Estimates for ideal, clean interfaces

With estimated r²SCAN+rVV10, we obtain for P63/mmc Cd(10-11) on R-3m HgIn(11-20) an ideal work of separation (W_sep) of 1.17 J/m2.
With estimated r²SCAN+rVV10, we obtain for a cubic CuBr (110)/pyrochlore La2Zr2O7 (110) junction an ideal work of separation (W_sep) of 0.48 J/m2.
With estimated r²SCAN+rVV10, we obtain for a cubic TaIr3 (111)/cubic NaCl (100) junction (remark: this method failed a lab check: work of separation) an ideal work of separation (W_sep) of 0.44 J/m2.
Calculations on a tetragonal Sr2TiO4 (001)/scheelite-type CaZnF4 (001) junction with estimated r²SCAN+rVV10 yield an ideal work of separation (W_sep) of 0.98 J/m2.
Calculations on a tetragonal Hf2Ge (112)/trigonal ZrTe2 (0001) junction with estimated r²SCAN+rVV10 yield an ideal work of separation (W_sep) of 1.51 J/m2.
Calculations on a hexagonal Hf (10-11)/pyrite-type CuS2 (110) junction with estimated r²SCAN+rVV10 yield an ideal work of separation (W_sep) of 5.35 J/m2.
With estimated r²SCAN+rVV10, we obtain for Fm-3m Cu(111) on P63/mmc Al5C3N(0001) (remark: this method failed a lab check: work of separation) an ideal work of separation (W_sep) of 1.57 J/m2.
With estimated r²SCAN+rVV10, we obtain for a hexagonal WB2 (0001)/cubic Li3Sb (111) junction (remark: this method failed a lab check: work of separation) an ideal work of separation (W_sep) of 1.74 J/m2.
With estimated r²SCAN+rVV10, we obtain for P21/m ZrSe3(001) on I4/mmm BaO2(001) an ideal work of separation (W_sep) of 0.4 J/m2.
With estimated r²SCAN+rVV10, we obtain for a tetragonal CuGaSe2 (110)/rhombohedral LaAlO3 (10-14) junction an ideal work of separation (W_sep) of 0.86 J/m2.
Calculations on a trigonal PtSe2 (0001)/fcc Pd (111) junction with estimated r²SCAN+rVV10 yield an ideal work of separation (W_sep) of 1.79 J/m2.
With estimated r²SCAN+rVV10, we obtain for a hexagonal Sr (10-10)/tetragonal AgInSe2 (101) junction (remark: this method failed a lab check: work of separation) an ideal work of separation (W_sep) of 1.86 J/m2.
Calculations on a spinel Mg2GeO4 (110)/orthorhombic BiInO3 (100) junction with estimated r²SCAN+rVV10 yield an ideal work of separation (W_sep) of 2.85 J/m2.
With estimated r²SCAN+rVV10, we obtain for a hexagonal YGa2 (10-11)/hexagonal ZnO (11-20) junction (remark: this method failed a lab check: work of separation) an ideal work of separation (W_sep) of 1.89 J/m2.
With estimated r²SCAN+rVV10, we obtain for a tetragonal ZrS (001)/tetragonal Mo5Ge3 (110) junction an ideal work of separation (W_sep) of 1.92 J/m2.
Calculations on a hexagonal LaGa2 (0001)/cubic HoTl (110) junction with estimated r²SCAN+rVV10 yield an ideal work of separation (W_sep) of 2.2 J/m2.
Calculations on a cubic ZnAl2O4 (110)/orthorhombic BaB2Se6 (001) junction with estimated r²SCAN+rVV10 yield an ideal work of separation (W_sep) of 0.67 J/m2.
Calculations on a tetragonal Nb4O5 (101)/tetragonal FePt (001) junction with estimated r²SCAN+rVV10 yield an ideal work of separation (W_sep) of 2.68 J/m2.
Calculations on a hexagonal GaN (10-10)/orthorhombic Ca2Sn (001) junction with estimated r²SCAN+rVV10 yield an ideal work of separation (W_sep) of 1.64 J/m2.
With estimated r²SCAN+rVV10, we obtain for a cubic LaSn3 (100)/rutile IrO2 (110) junction an ideal work of separation (W_sep) of 3.22 J/m2.
With estimated r²SCAN+rVV10, we obtain for a cubic RuAl (100)/TaN (10-10) (P-62m) junction an ideal work of separation (W_sep) of 5.67 J/m2.
With estimated r²SCAN+rVV10, we obtain for an orthorhombic Rb2P3 (001)/half-Heusler TmNiSb (110) junction an ideal work of separation (W_sep) of 0.5 J/m2.
With estimated r²SCAN+rVV10, we obtain for P41212 Ti5Si4(001) on Fm-3m ScSb(100) an ideal work of separation (W_sep) of 1.87 J/m2.
With estimated r²SCAN+rVV10, we obtain for Li (110)/LiYF4 (101) (scheelite structure) (remark: this method failed a lab check: a work of adhesion's change between two substrates) a separation work of 0.73 J/m2.